1. a-SiO2/a-HfO2 heterostructure with a ternary oxide interlayer of 50 cation% Mo and 50 cation% V: ML-DFT-r2SCAN (remark: a learned potential made the glass; this method failed a lab check; the HfO2 is largely crystalline) threshold shift -0.25 V
2. W3Ru–amorphous ZrO2 interface: ML-DFT-r2SCAN (remark: a learned potential made the glass) unrelaxed work of separation 3.0 J/m²
3. TiZrGe2Te2 [P4mm]: ML-r2SCAN+rVV10 predicted band gap 0.0 eV
4. Sc2LiSe4 [Fd-3m]: ML-DFT-HSE06 predicted band gap 0.0 eV
5. Sc2Mg2Se5 [P2/m], (001)-oriented surface: ML-r2SCAN+rVV10 ionization energy 6.0 eV
6. amorphous H34N44Zn22 (density 2.355 g/cm³): ML-r2SCAN+rVV10 (remark: a learned potential made the glass) Young's modulus 145 GPa
7. Cu4MnMg3BaTe6Se [R3]: ML-DFT-HSE06 predicted band gap 2.0 eV
8. amorphous B76Si8H9C7 at 2.463 g/cm³: ML-r2SCAN+rVV10 (remark: a learned potential made the glass) formation energy 0.2 eV/atom
9. SiTe2 [Pbca], neutral Te vacancy, Te-rich: ML-r2SCAN+rVV10 defect formation energy 1.3 eV
10. Ti6In2N7 [P6_3/mmc], (10-12)-oriented surface: ML-DFT-r2SCAN work function 3.6 eV
11. SnMgRb2S4 [Pmn2_1]: ML-r2SCAN and r2SCAN+rVV10 static permittivity 7
12. amorphous Ga15Se56Si29: ML-r2SCAN+rVV10 (remark: a learned potential made the glass) Young's modulus 28 GPa